Estimates, from a fitted model

# ML-estimated point of fusion [kelvin]; ML-estimated highest optical phonon frequency [cm-1]; ML-estimated bulk modulus [GPa]
ScFe6Sn6: 1336, 280, 110
Cs2F6Mo: 901, 600, 19
Rb2ZnI4: 705, 170, 10
CrScSn: 1575, 260, 80
Cd3Cl8Sr: 852, 250, 27
MnH2 (manganese(II) hydride): 1032, 1500, 73
BrCl2I3Sr: 509, 250, 12
Si1.59Bi1.74Sb0.2Te5 [P-3m1]: 875, 440, 32
NaMgSbS3: 949, 360, 34
Cl5NdRb2: 953, 240, 19
H12Ir2Sr3: 1196, 2100, 46
As4Se3 (tetraarsenic triselenide): 582, 280, 20
RhYb [Pm-3m]: 1667, 160, 120
EuI6K4: 893, 130, 14
BiCuIr2Se6 [R-3]: 1222, 240, 90
AlS (aluminium monosulfide): 1374, 480, 32
HoLiS2: 1836, 320, 52
Cs3BaTbMgF10: 1174, 500, 39
Cs2F7Li5: 898, 400, 34
F6K2Mo [I4/mmm]: 922, 620, 26
Fe2Sr: 1184, 250, 60
AuI3 (auric iodide): 504, 180, 13
CdSb2: 723, 180, 34
TlSnI3 (thallium tin triiodide): 575, 110, 17